Machine-learning estimates for materials that may not exist.

compound & symmetry & theory & electrical resistivity at 300 K [μΩ-cm] \\
\hline
TaCo2 & Fd-3m, cubic & ML-DFT (PBEsol) & 51 \\
Ti4Si3NSe4 & Pmm2 & ML-r2SCAN meta-GGA & 28 \\
SmRuSi3 & I4mm, tetragonal & ML-r2SCAN meta-GGA & 26 \\
PdSnSe & Pca2_1, orthorhombic & ML-r2SCAN meta-GGA & 57 \\